Estimates, from a fitted model

# ML-estimated highest optical mode frequency [cm^-1]; ML-estimated average volume per atom [Å³ per atom]
In3 N2 Sb1 (F-43m): 501 20.4
NdP1.8Sb0.2: 375 22.2
Sr3IrN3: 742 19.15
Br4 Ni6 O2: 541 17.72
TiO0.46Se1.54: 512 20.0
K1 Na2 P1 S3: 501 24.4
Cd1 O3 Zr1: 653 12.91
SrGd2CuO5: 668 13.52
V0.07Ta0.97P0.03S2: 439 19.38
Sb0.97Ge0.03: 162 30.1
F2 Ga1: 600 14.53
Al1 Cl6 K1 Rb2: 408 29.3
Hf0.01Zr0.99SiO4: 1005 10.87
CuGa0.4Fe0.6S2: 367 18.63
Fe3 Ho6 O21 Sc5: 688 11.93
NaSbSiGeO6: 1011 13.07
Dy1 K1 Se2 (R-3m): 183 28.7
Cu1 O5 Sr3: 630 14.40
Bi1 S9 V3: 492 20.3
Cl1 Cu1 S2: 429 21.4
Hg0.95Cd0.05Se: 173 28.1
LiCs2GaI6: 243 42.0
Bi2 Cl1 Te1: 165 32.5
As2 Dy2 O12 Rb2 Zn3: 893 14.83